Surrogate-model predictions

formula & functional & remark & interface separation energy [J/m²] \\
\hline
V$_{3}$Si(110)/SnO$_{2}$(100) & ML-predicted r²SCAN+rVV10 & this method failed a lab check: work of separation & 4.74 \\
PdGe(011)/Al(100) & ML-predicted r²SCAN+rVV10 & - & 1.88 \\